A fitted model's guesses (not simulated directly)

When the (110) Zn2CuB surface (P4/mmm) is calculated with ML-DFT-r2SCAN, the surface energy is 0.98 J/m^2.
When the (0001) Th3N2 surface (P-3m1) is calculated with ML-DFT-r2SCAN, the electron work function is 3.65 eV.
When the (20-1) Er3Rh2Ga3 surface (C2/m) is calculated with ML-DFT-r2SCAN, the surface energy is 1.28 J/m^2.
When the β-Al0.25In0.25Ga1.5O3/β-Al1.25In0.5Ga0.25O3 heterojunction grown on β-Ga2O3(010) is calculated with an ML model of a dielectric-dependent hybrid+SOC (remark: this method failed a lab check), the Ev(β-Al0.25In0.25Ga1.5O3) - Ev(β-Al1.25In0.5Ga0.25O3) is 0.16 eV.
We ran ML-DFT-r2SCAN on Sr4La2Y3Mg6Po12 (P3m1) and found that its intraband plasma frequency is 2.04 eV.
We ran ML-DFT-r2SCAN on the (017) surface of Ba6Ca9Ga10Ge15 (Imm2) and found that its electron work function is 3.33 eV.
We ran ML-DFT-r2SCAN on amorphous iron-cobalt-hafnium-boron (64 at.% Fe, 27 at.% Co, 3 at.% Hf and 6 at.% B) (remark: a learned potential made the glass) and found that its density ρ is 8.23 g/cm3.
When the (101) surface of In3GaS4 (P21/m) is calculated with ML-DFT-r2SCAN, the ionization potential (IP) is 5.65 eV.
When melt-quenched amorphous Al21.8W7.5Ta3.7La1O66 is calculated with ML-r2SCAN with HSE06's shift (remark: a learned potential made the glass; this method failed a lab check), the predicted E_Tauc is 4.37 eV.
We ran ML-DFT-r2SCAN on ZrHf2Co (Cmcm) and found that its G-modulus is 39.6 GPa.
We ran ML-DFT-HSE06 on N on O's site in BaAg2O2 (I41/amd) (remark: further charges may be stable) and found that its trap level Et − Ev (0/-) is 1.46 eV.
We ran ML-DFT-r2SCAN on K2LaBrO6 (Fm-3m) and found that its hole effective mass is 2.98 m_e.
We ran ML-DFT-r2SCAN on melt-quenched amorphous Si20Sr9.6Sc8.9O58.4N3.1 (remark: a learned potential made the glass) and found that its predicted Eg including tail states is 3.94 eV.
We ran ML-r2SCAN+rVV10 on melt-quenched amorphous germanium-silicon-antimony (12 at.% Ge, 66 at.% Si and 22 at.% Sb) (remark: a learned potential made the glass) and found that its ΔE_form is 0.21 eV per atom.
We ran ML-r2SCAN+rVV10 on orthorhombic Mg2SiO4(101)/orthorhombic Pd3B(001) (remark: this method failed a lab check) and found that its interface separation energy is 1.63 J/m^2.
We ran ML-r2SCAN+rVV10 on melt-quenched amorphous Si0.424C0.061N0.515:H (34 at.% H, density 1.886 g/cm³) (remark: a learned potential made the glass) and found that its ΔE_form is -0.65 eV per atom.
When cubic AuZn(110)/fcc Cu(110) is calculated with ML-r2SCAN+rVV10 (remark: this method failed a lab check), the interface separation energy is 2.92 J/m^2.
We ran ML-DFT-r2SCAN on the (001) BaNb4O6 surface (P4/mmm) and found that its meta-GGA (r2SCAN) adsorption energy for *H is -0.01 eV.
We ran ML-DFT-r2SCAN on Ca10Ti3GaSb2 (C2/m) and found that its predicted Eg is 0.00 eV.
We ran ML-DFT-r2SCAN on the (10-1) YMg3Bi5Se6S6 surface (Cm) and found that its surface energy is 0.34 J/m^2.
We ran ML-r2SCAN with HSE06 band edges on Cr substituting for Mg (Cr_Mg) in CaMgV2O7 (P-1) (remark: further charges may be stable) and found that its trap level Et − Ev (+/0) is 3.58 eV.
When Sr4Bi3F17 (P1) is calculated with ML-DFT-r2SCAN, the predicted Eg is 5.55 eV.
We ran ML-r2SCAN on a learned potential's paths on vacancy-mediated Ni self-diffusion in ScNi3 (P63/mmc) (path: the easiest) and found that its activation barrier for hopping is 1.19 eV.
When Nb on Zr's site in Ca2ZrO4 (Pbam) is calculated with ML-DD-RSH-CAM (remark: further charges may be stable), the trap level Et − Ev (+/0) is 4.64 eV.